Surrogate-model predictions

Compound  Theory  Remark  Ideal work of separation [J/m^2]
hexagonal Be(0001)/rhombohedral RbYS2(10-14) interface  surrogate r2SCAN+rVV10  this method failed a lab check: work of separation  0.6
α-Co2Si(101)/trigonal Ni2In3(0001) interface  surrogate r2SCAN+rVV10  -  2.75
P6/mmm YCu5(0001) on Fm-3m GeTe(111)  surrogate r2SCAN+rVV10  this method failed a lab check: work of separation  1.79
cubic PrH2(110)/CrB-type TaB(001) interface  surrogate r2SCAN+rVV10  -  2.35